Estimated by a model fitted to DFT

* film of K(110) on Mo2N(101): ML-predicted r2SCAN+rVV10 (remark: this method has passed no lab check, and failed one on pairs that react) work of separation 1.37 J/m²
* fcc Pd(111) on top of hexagonal ScB2(11-20): ML-predicted r2SCAN+rVV10 work of separation 4.72 J/m²
* film of Ca(111) on Ta2O5(100): ML-predicted r2SCAN+rVV10 (remark: this method failed a lab check: a work of adhesion's change between two substrates) work of separation 1.82 J/m²
* film of Co(0001) on α-cristobalite-structured SiO2(111): ML-predicted r2SCAN+rVV10 (remark: this method failed a lab check: a work of adhesion's change between two substrates) work of separation 0.92 J/m²
* Im-3m Na(100) on Fm-3m Pd(100): ML-predicted r2SCAN+rVV10 work of separation 1.91 J/m²
* orthorhombic LaRh(111) on top of orthorhombic Nb3B4(001): ML-predicted r2SCAN+rVV10 work of separation 3.11 J/m²
* orthorhombic NiGe(001) on top of scheelite-type HfGeO4(001): ML-predicted r2SCAN+rVV10 (remark: this method failed a lab check: work of separation) work of separation 0.55 J/m²
* WC-type ZrTe(10-10) on top of hexagonal NiSb(10-10): ML-predicted r2SCAN+rVV10 work of separation 0.62 J/m²
* trigonal CdAs2O6(10-10) on top of cubic SrF2(111): ML-predicted r2SCAN+rVV10 work of separation 0.64 J/m²
* P-3m1 Nd2O2S(0001) on P63mc CdS(10-10): ML-predicted r2SCAN+rVV10 work of separation 0.92 J/m²
* B1 KI(100) on top of hexagonal AlN(10-10): ML-predicted r2SCAN+rVV10 work of separation 0.77 J/m²
* trigonal AlPO4(0001) on top of orthorhombic SrCaSi(001): ML-predicted r2SCAN+rVV10 work of separation 2.23 J/m²
* palmierite-type Ba3V2O8(0001) on top of tetragonal LaOCl(001): ML-predicted r2SCAN+rVV10 work of separation 0.26 J/m²
* orthorhombic ZrSi(010) on top of monoclinic XeF3(11-1): ML-predicted r2SCAN+rVV10 (remark: this method failed a lab check: work of separation) work of separation 4.39 J/m²
* Im-3m Na(111) on Pm-3n Mo3Si(111): ML-predicted r2SCAN+rVV10 work of separation 1.41 J/m²
* Pnma BiF3(100) on Pm-3m Na3OCl(100): ML-predicted r2SCAN+rVV10 work of separation 1.51 J/m²
* Fm-3m Co2FeAl(111) on Cmcm ZrTe5(010): ML-predicted r2SCAN+rVV10 work of separation 1.79 J/m²
* hexagonal Nd(0001) on top of cubic GaP(111)B: ML-predicted r2SCAN+rVV10 (remark: this method failed a lab check: work of separation) work of separation 2.76 J/m²
* film of Ca(111) on ZrSiO4(101): ML-predicted r2SCAN+rVV10 (remark: this method failed a lab check: a work of adhesion's change between two substrates) work of separation 1.66 J/m²
* C49 ZrSi2(001) on top of rhombohedral Y2C(0001): ML-predicted r2SCAN+rVV10 work of separation 2.41 J/m²
* hexagonal BaAgP(0001) on top of cubic Li3Sb(111): ML-predicted r2SCAN+rVV10 work of separation 1.06 J/m²
* orthorhombic FeAl6(001) on top of tetragonal CuAlS2(110): ML-predicted r2SCAN+rVV10 (remark: this method failed a lab check: work of separation) work of separation 0.95 J/m²
* C2/c Li3TaO4(001) on Fm-3m Ba2MgWO6(100): ML-predicted r2SCAN+rVV10 work of separation 2.29 J/m²
* P6/mmm ScB2(10-11) on Pm-3m NiAl(110): ML-predicted r2SCAN+rVV10 work of separation 3.23 J/m²